Estimates for ideal, clean interfaces

WTe₂(001) with a ThGe(100) overlayer | ML-r²SCAN+rVV10 | work of separation: 0.7 J/m²
I4/mcm Zr2Ni(101) on P3121 Te(10-10) | ML-r²SCAN+rVV10 (remark: this method failed a lab check: work of separation) | work of separation: 3.4 J/m²
Rh(111) on V2C(110) (ζ-Fe2N structure) | ML-r²SCAN+rVV10 (remark: this method has passed no lab check, and failed one on pairs that react) | work of separation: 5.3 J/m²
orthorhombic SrZrO₃(001) with a Ta(110) overlayer | ML-r²SCAN+rVV10 (remark: this method failed a lab check: work of separation) | work of separation: 2.3 J/m²
I4/mcm Zr2Ni(211) on Fm-3m PbTe(100) | ML-r²SCAN+rVV10 (remark: this method failed a lab check: work of separation) | work of separation: 2.2 J/m²
YIr₂(110) with a Nb₂GaC(0001) overlayer | ML-r²SCAN+rVV10 | work of separation: 5.3 J/m²
CuScO₂(11-22) with a Cu(100) overlayer | ML-r²SCAN+rVV10 (remark: this method failed a lab check: work of separation) | work of separation: 1.7 J/m²
WB₂(0001) with a MgAu(110) overlayer | ML-r²SCAN+rVV10 | work of separation: 3.4 J/m²
MgCl₂(0001) with a LaCuO₂(01-12) overlayer | ML-r²SCAN+rVV10 | work of separation: 0.3 J/m²
Ni₅Ge₃(100) with a PrMg(110) overlayer | ML-r²SCAN+rVV10 | work of separation: 3.1 J/m²
R-3m Y2C(10-14) on Fm-3m Co2MnGa(100) | ML-r²SCAN+rVV10 | work of separation: 3.1 J/m²
Sr₃P₄(110) with a GaSb(110) overlayer | ML-r²SCAN+rVV10 | work of separation: 0.8 J/m²
AgScSe₂(0001) with a La₂GeI₂(0001) overlayer | ML-r²SCAN+rVV10 | work of separation: 0.5 J/m²
Pm-3m BaMoO3(100) on I4/mcm Fe2B(101) | ML-r²SCAN+rVV10 | work of separation: 2.7 J/m²
Ta₄AlC₃(0001) with a Hf₅Si₃(10-10) overlayer | ML-r²SCAN+rVV10 | work of separation: 4.6 J/m²
Pm-3m RuAl(111) on P42/nmc HfO2(001) | ML-r²SCAN+rVV10 (remark: this method failed a lab check: work of separation) | work of separation: 1.9 J/m²
P4/mmm CoPt(001) on P63mc ZnO(0001)B | ML-r²SCAN+rVV10 (remark: this method failed a lab check: work of separation) | work of separation: 2.5 J/m²
RuO₂(110) with a LiPd(10-11) overlayer | ML-r²SCAN+rVV10 | work of separation: 2.3 J/m²
NiSi₂(111) with a Ta₂Ni(110) overlayer | ML-r²SCAN+rVV10 | work of separation: 4.5 J/m²
La₂O₂Te(102) with a RbNdS₂(10-11) overlayer | ML-r²SCAN+rVV10 | work of separation: 0.6 J/m²
AlInN₂(010) [wurtzite (10-10)] with a cubic GaN(111)A overlayer | ML-r²SCAN+rVV10 | work of separation: 2.9 J/m²
Fm-3m Rh(111) on Cmc21 Y3GaO6(110) | ML-r²SCAN+rVV10 (remark: this method failed a lab check: work of separation) | work of separation: 1.3 J/m²
Sr₂Si(100) with a ZnSiO₃(100) overlayer | ML-r²SCAN+rVV10 | work of separation: 2.5 J/m²
P6/mmm NbB2(11-20) on Pm-3m SmRh(100) | ML-r²SCAN+rVV10 | work of separation: 4.3 J/m²
GaSb(100) with a NiB(010) overlayer | ML-r²SCAN+rVV10 (remark: this method failed a lab check: work of separation) | work of separation: 1.4 J/m²
MgO(100) with a LiBr(100) overlayer | ML-r²SCAN+rVV10 | work of separation: 0.3 J/m²
ZnAl₂S₄(111) with a Cu₂ZnSiS₄(010) overlayer | ML-r²SCAN+rVV10 | work of separation: 0.9 J/m²
MgRh₂O₄(110) with a Mo(110) overlayer | ML-r²SCAN+rVV10 (remark: this method failed a lab check: work of separation) | work of separation: 3.9 J/m²
CuS₂(100) with a Sn(110) overlayer | ML-r²SCAN+rVV10 | work of separation: 0.8 J/m²
Mo(110) with a MoP(10-10) overlayer | ML-r²SCAN+rVV10 | work of separation: 4.6 J/m²
NiF₂(110) with a Ni₂Si(101) overlayer | ML-r²SCAN+rVV10 (remark: this method failed a lab check: work of separation) | work of separation: 1.1 J/m²
P63/mmc CaIn2P2(0001) on Fm-3m BaTe(100) | ML-r²SCAN+rVV10 | work of separation: 0.8 J/m²